Compound & Symmetry & Case & Theory & Surface energy per unit area [J/m²] \\
\hline
(31-4) triclinic Sr6GeRu3SbO18 surface & P1 & - & ML-r2SCAN & 1.18 \\
(110) monoclinic V-W-Mo compound V2W3Mo surface & C2/m & - & ML-r2SCAN & 3.53 \\
(111) cubic Bi-Y-Zn compound BiYZn2 surface & Fm-3m & - & ML-r2SCAN & 0.52 \\
ScMnAl & P4/nmm & (001) surface & ML-r2SCAN & 1.16 \\